Within ML-r2SCAN+rVV10, non-crystalline zirconium tantalum zinc silicon oxide (Ta/(Zr+Ta+Zn+Si) = 0.26, Zn/(Zr+Ta+Zn+Si) = 0.14, Si/(Zr+Ta+Zn+Si) = 0.03) (remark: a learned potential made the glass) is found to have an E_form of -3.26 eV/atom.
amorphous Fe51Si28Ti12Hf9 oxide was studied in ML-r2SCAN+rVV10 (remark: a learned potential made the glass), where its E_form equals -2.72 eV/atom.
amorphous Sn68Zn15In11K6 oxide was studied in ML-r2SCAN+rVV10 (remark: a learned potential made the glass), where its E_form equals -1.74 eV/atom.
Within ML-r2SCAN+rVV10, non-crystalline HfSiYON (33.6 at.% Hf, 3.7 at.% Si, 3.7 at.% Y, 16.5 at.% O and 42.5 at.% N) (remark: a learned potential made the glass) is found to have an E_form of -2.22 eV/atom.
a-In-W-As (26 at.% W and 20 at.% As, balance In) was studied in ML-r2SCAN+rVV10 (remark: a learned potential made the glass), where its E_form equals 0.24 eV/atom.
non-crystalline C-Co-Si (41 at.% Co and 8 at.% Si, balance C, mass density 2.462 g cm⁻³) was studied in ML-r2SCAN+rVV10 (remark: a learned potential made the glass), where its E_form equals 0.40 eV/atom.
Within ML-r2SCAN+rVV10, amorphous Al79Hf21 oxynitride with 17% N (remark: a learned potential made the glass) is found to have an E_form of -2.97 eV/atom.
non-crystalline niobium tin titanium oxide (Sn/(Nb+Sn+Ti) = 0.42, Ti/(Nb+Sn+Ti) = 0.11) was studied in ML-r2SCAN+rVV10 (remark: a learned potential made the glass), where its E_form equals -2.46 eV/atom.
Within ML-r2SCAN+rVV10, non-crystalline zinc aluminum tungsten gallium oxide (Al/(Zn+Al+W+Ga) = 0.28, W/(Zn+Al+W+Ga) = 0.26, Ga/(Zn+Al+W+Ga) = 0.07) (remark: a learned potential made the glass) is found to have an E_form of -2.28 eV/atom.
non-crystalline TiZrSiON (20.4 at.% Ti, 10.4 at.% Zr, 7.7 at.% Si, 30.8 at.% O and 30.8 at.% N) was studied in ML-r2SCAN+rVV10 (remark: a learned potential made the glass), where its E_form equals -2.38 eV/atom.
non-crystalline SiAlON (21.5 at.% Si, 16.2 at.% Al, 52.3 at.% O and 10 at.% N) was studied in ML-r2SCAN+rVV10 (remark: a learned potential made the glass), where its E_form equals -2.69 eV/atom.
Within ML-r2SCAN+rVV10, amorphous Si57Sr20Y16B7 oxide (remark: a learned potential made the glass) is found to have an E_form of -3.19 eV/atom.
non-crystalline Zn-H-N-O (33 at.% H, 6 at.% N and 6 at.% O, balance Zn, mass density 1.809 g cm⁻³) was studied in ML-r2SCAN+rVV10 (remark: a learned potential made the glass), where its E_form equals -0.15 eV/atom.
non-crystalline Si0.833N0.167:H (34 at.% H, mass density 1.749 g cm⁻³) was studied in ML-r2SCAN+rVV10 (remark: a learned potential made the glass), where its E_form equals -0.02 eV/atom.
Within ML-r2SCAN+rVV10, non-crystalline Hf-N-H (13 at.% N and 8 at.% H, balance Hf, mass density 2.714 g cm⁻³) (remark: a learned potential made the glass) is found to have an E_form of -0.24 eV/atom.
Within ML-r2SCAN+rVV10, amorphous Si51Hf25La24 oxide (remark: a learned potential made the glass) is found to have an E_form of -3.36 eV/atom.
a-Sn-B-Nb (29 at.% B and 9 at.% Nb, balance Sn) was studied in ML-r2SCAN (remark: a learned potential made the glass), where its E_form equals 0.23 eV/atom.
amorphous Si37Sn33Ag16Mo14 oxide was studied in ML-r2SCAN+rVV10 (remark: a learned potential made the glass), where its E_form equals -2.19 eV/atom.
Within ML-r2SCAN+rVV10, non-crystalline TiSiTeZrON (11.3 at.% Ti, 10.6 at.% Si, 8.5 at.% Te, 3.8 at.% Zr, 61.3 at.% O and 4.6 at.% N) (remark: a learned potential made the glass) is found to have an E_form of -2.59 eV/atom.
Within ML-r2SCAN+rVV10, non-crystalline Se-Hf-Ga (27 at.% Hf and 9 at.% Ga, balance Se) (remark: a learned potential made the glass) is found to have an E_form of -1.25 eV/atom.
amorphous As66H24O10 at 2.113 g/cm³ was studied in ML-r2SCAN+rVV10 (remark: a learned potential made the glass), where its E_form equals -0.04 eV/atom.
amorphous In50Zn44Mg6 oxide was studied in ML-r2SCAN+rVV10 (remark: a learned potential made the glass), where its E_form equals -1.73 eV/atom.
a-Co-Hf-Zr (25 at.% Hf and 11 at.% Zr, balance Co) was studied in ML-r2SCAN (remark: a learned potential made the glass), where its E_form equals -0.11 eV/atom.
Within ML-r2SCAN+rVV10, non-crystalline zirconium hafnium titanium niobium oxide (Hf/(Zr+Hf+Ti+Nb) = 0.22, Ti/(Zr+Hf+Ti+Nb) = 0.05, Nb/(Zr+Hf+Ti+Nb) = 0.04) (remark: a learned potential made the glass) is found to have an E_form of -3.63 eV/atom.